Surrogate-model predictions

wurtzite AlN, Be on Al's site next to Cl on N's site
functional: ML-estimated HSE06
equilibrium binding energy at mid-gap: 2.26 eV